Surrogate-model predictions

When C migration by the interstitial mechanism in ZnTe [F-43m] (zinc-blende, charge -2) is calculated with ML-estimated r²SCAN, the migration barrier is 0.77 eV.

We ran ML-r²SCAN on Pt_i diffusion in SnO [P4/nmm, no. 129] (tetragonal, net charge 0) and found that its migration barrier is 0.85 eV.

When diffusion of the Se_C-V_C complex in TaC [Fm-3m, no. 225] (rock-salt) is calculated with ML-estimated r²SCAN, the migration barrier is 5.51 eV.

We ran surrogate r²SCAN on Ge migration by the interstitial mechanism in LaAlO3 [R-3c] (rhombohedral, charge +2) and found that its migration barrier is 1.42 eV.

When diffusion of the Bi_Ti-V_Ti complex in TiN is calculated with ML-r²SCAN, the migration barrier is 4.14 eV.

We ran estimated r²SCAN on Cu_i diffusion in SiC [F-43m, no. 216] (3C, net charge 0) and found that its migration barrier is 1.44 eV.

We ran estimated HSE06 on diffusion of the Re_Mg-V_Mg complex in MgO (doubly negative) and found that its migration barrier is 2.69 eV.

When diffusion of the Se_N-V_N complex in AlN (doubly positive) is calculated with estimated r²SCAN, the migration barrier is 4.79 eV.

When Ge_i diffusion in Al2O3 [C2/m, no. 12] (θ-phase, doubly positive) is calculated with estimated HSE06, the migration barrier is 0.93 eV.

When diffusion of the Ge_Zn-V_Zn complex in ZnS [F-43m, no. 216] (zinc-blende, net charge 0) is calculated with ML-predicted r²SCAN, the migration barrier is 1.8 eV.

When diffusion of the Re_Rh-V_Rh complex in Rh is calculated with ML-predicted r²SCAN, the migration barrier is 1.94 eV.

We ran ML-estimated r²SCAN on Ni_i diffusion in TiO2 [P42/mnm, no. 136] (rutile, singly positive) and found that its migration barrier is 0.51 eV.

We ran ML-estimated r²SCAN on diffusion of the Cu_Hf-V_Hf complex in HfO2 [Pca21, no. 29] (polar orthorhombic, net charge -6) and found that its migration barrier is 2.23 eV.

We ran ML-predicted r²SCAN on diffusion of the W_Si-V_Si complex in TiSi2 [Fddd, no. 70] (C54) and found that its migration barrier is 1.74 eV.

When diffusion of the B_Ca-V_Ca complex in CaF2 [Fm-3m, no. 225] (fluorite-type, singly negative) is calculated with ML-estimated r²SCAN, the migration barrier is 1.63 eV.

We ran ML-predicted r²SCAN on Zr migration by the interstitial mechanism in YOF [R-3m] (rhombohedral, charge +4) and found that its migration barrier is 2.14 eV.

We ran ML-HSE06 on H_i diffusion in In2O3 [Ia-3, no. 206] (bixbyite, singly positive) and found that its migration barrier is 1 eV.

We ran estimated r²SCAN on diffusion of the Ca_Ta-V_Ta complex in TaN [P-6m2, no. 187] (WC-type) and found that its migration barrier is 3.77 eV.

When diffusion of the Fe_Zr-V_Zr complex in ZrO2 [P42/nmc, no. 137] (tetragonal, net charge -5) is calculated with estimated r²SCAN, the migration barrier is 2.69 eV.

We ran ML-predicted HSE06 on Sb_i diffusion in YF3 [Pnma, no. 62] (orthorhombic, net charge +5) and found that its migration barrier is 2.46 eV.

When As migration by the interstitial mechanism in Y3Al5O12 [Ia-3d] (garnet, charge +3) is calculated with ML-estimated r²SCAN, the migration barrier is 1.28 eV.

We ran surrogate HSE06 on diffusion of the Ga_O-V_O complex in BeO [P63mc, no. 186] (wurtzite, singly negative) and found that its migration barrier is 4.31 eV.

When diffusion of the Lu_Ga-V_Ga complex in GaSb (triply negative) is calculated with ML-predicted r²SCAN, the migration barrier is 2.04 eV.

When As migration by the interstitial mechanism in SnO2 [P42/mnm] (rutile, charge +1) is calculated with estimated HSE06, the migration barrier is 0.77 eV.

When diffusion of the Si_O-V_O complex in Ga2O3 [C2/m, no. 12] (β-phase, net charge 0) is calculated with ML-estimated r²SCAN, the migration barrier is 2.82 eV.

When Cr_i diffusion in ZnSe (singly positive) is calculated with ML-predicted r²SCAN, the migration barrier is 0.55 eV.

We ran estimated HSE06 on P migration by the vacancy mechanism in Si3N4 [P63/m] (β-phase, on N's site, paired with a vacancy of N, charge -1) and found that its migration barrier is 4.97 eV.

When Pd_i diffusion in GaP (net charge 0) is calculated with ML-estimated HSE06, the migration barrier is 0.46 eV.

We ran estimated r²SCAN on Co migration by the interstitial mechanism in La2O3 [P-3m1] (hexagonal, charge +3) and found that its migration barrier is 1.4 eV.

When diffusion of the Lu_Ni-V_Ni complex in NiSi2 [Fm-3m, no. 225] (fluorite-type) is calculated with surrogate r²SCAN, the migration barrier is 3.07 eV.

We ran ML-estimated r²SCAN on Ba migration by the interstitial mechanism in SiO2 [P3221] (α-quartz, charge +2) and found that its migration barrier is 0.5 eV.

When Pd_i diffusion in WS2 [P63/mmc, no. 194] (bulk 2H, net charge 0) is calculated with ML-r²SCAN, the migration barrier is 0.84 eV.